cubic Zn8B12O25 (P-43m, no. 215) by ML-DFT (r2SCAN) -> electron effective mass m* 0.66 m₀
monoclinic C8H8Cl2F2 (P21/c, no. 14) by ML-r2SCAN+rVV10 -> electron effective mass m* 3.8 m₀
triclinic Li3Ag5Br8 (P-1, no. 2) by ML-r2SCAN+rVV10 -> electron effective mass m* 0.33 m₀
orthorhombic CuBeGaSe3 (C2221, no. 20) by ML-DFT (r2SCAN) -> electron effective mass m* 0.185 m₀
orthorhombic CH5BN2S (Pnma, no. 62) by ML-r2SCAN+rVV10 -> electron effective mass m* 1.69 m₀
monoclinic Ba3Ca2ZrSe4S3 (P21, no. 4) by ML-r2SCAN+rVV10 -> electron effective mass m* 0.72 m₀
triclinic C10F13O11Pr (P-1, no. 2) by ML-r2SCAN+rVV10 -> electron effective mass m* 10.8 m₀
triclinic C28H20N4O10 (P-1, no. 2) by ML-r2SCAN+rVV10 -> electron effective mass m* 7.4 m₀
triclinic Te15H14SrTa2O4 (P-1, no. 2) by ML-r2SCAN+rVV10 -> electron effective mass m* 1.04 m₀
orthorhombic RbLi2NdSb2 (Aea2, no. 41) by ML-r2SCAN+rVV10 -> electron effective mass m* 0.59 m₀
triclinic C11H15BiO3 (P-1, no. 2) by ML-r2SCAN+rVV10 -> electron effective mass m* 4.4 m₀
TlMgRuCl6 (C2) by ML-r2SCAN+U+rVV10 -> electron effective mass m* 13.3 m₀
monoclinic Ge2SeS3 (Cm, no. 8) by ML-r2SCAN+rVV10 -> electron effective mass m* 0.60 m₀
monoclinic KLaGa3Se5 (Pm, no. 6) by ML-r2SCAN+rVV10 -> electron effective mass m* 0.50 m₀
rhombohedral YBi15Zr16O56 (R-3m, no. 166) by ML-DFT (r2SCAN) -> electron effective mass m* 0.83 m₀
hexagonal Na3Ta7O19 (P63/m, no. 176) by ML-DFT (r2SCAN) -> electron effective mass m* 1.04 m₀